Compound, Space group, Functional, Spectral reflectance R(λ) at 450 nm [%]
BiGe3Pd4Sr2, P-4m2, ML-DFT (r2SCAN), 39.2
Al2Mg3Sc2, Cmmm, ML-DFT (r2SCAN), 61.6
Ca12Hf3Mg12Ni3Y10, Pmm2, ML-DFT (r2SCAN), 54.9
Cd3Pd2RhSn3, P-62m, ML-DFT (r2SCAN), 54.2
Hf3N4Ta, R3c, ML-DFT (r2SCAN), 74.8
RuZn2Zr3, P-3m1, ML-DFT (r2SCAN), 50.4
MgPd6Pt, P4/mmm, ML-DFT (r2SCAN), 61.9
Al2PdZn6, P1, ML-DFT (r2SCAN), 71.0
CuLaPdZn, R3m, ML-DFT (r2SCAN), 46.6
BV3, Pnma, ML-DFT (r2SCAN), 55.7
MgPdGa, Pnma, ML-DFT (r2SCAN), 55.1
AgScSn2, P4/mmm, ML-DFT (r2SCAN), 58.6
Hf3Hg9In3W, Cmmm, ML-DFT (r2SCAN), 58.7
Au4Mn5Rh4Sn, P4/nmm, ML-DFT (r2SCAN), 51.4
Au2Si2Sm, P4/nmm, ML-DFT (r2SCAN), 53.8
AuPd2Y3, Cmmm, ML-DFT (r2SCAN), 30.2
ordered UGe1.5Si1.5, I-43m, ML-DFT (r2SCAN), 55.0
Ga5In2MgZn9, Pmmm, ML-DFT (r2SCAN), 84.4
CoNi3P2, Ibam, ML-DFT (r2SCAN), 44.8
Ni3Sn10Pd6, Pbcm, ML-DFT (r2SCAN), 57.6
Pd4V3, R-3, ML-DFT (r2SCAN), 57.3
Al3Au4La2Mg, P-4m2, ML-DFT (r2SCAN), 49.2
Co6Gd4Os2Zn9, P4/mmm, ML-DFT (r2SCAN), 53.2
Cu3Ge4RhSr2, P-4m2, ML-DFT (r2SCAN), 38.9
Au4Cu3Zn2, C2/m, ML-DFT (r2SCAN), 51.3
Ca2MgGa3Sn4, P-4m2, ML-DFT (r2SCAN), 64.1
Ga7Ir4V, Cm, ML-DFT (r2SCAN), 47.6
Au32Cu9Ga3, C2/m, ML-DFT (r2SCAN), 49.8
Ga2In5, P-1, ML-DFT (r2SCAN), 84.7
IrTe2Yb8, C2/m, ML-DFT (r2SCAN), 39.2
AsLa8S4Sb3, R-3m, ML-r2SCAN+rVV10, 30.2
Ta5Ni2Pt8Rh, Amm2, ML-DFT (r2SCAN), 55.0